Output of a DFT surrogate for known or invented materials (not calculations):

ML-DFT-r2SCAN run on Zr4CoBi2 [I4/mcm] finished: estimated band gap Eg = 0.00 eV
ML-DFT-r2SCAN run on La₈Zn₅Cu₆Au [Cmmm, No. 65] finished: estimated band gap Eg = 0.00 eV
ML-DFT-r2SCAN run on Ti₁₀B₃Mo₃Pd₂Pt₅ [Cmcm, No. 63] finished: estimated band gap Eg = 0.00 eV
ML-DFT-PBEsol run on HfAuAl [R3̄, No. 148] finished: estimated band gap Eg = 0.00 eV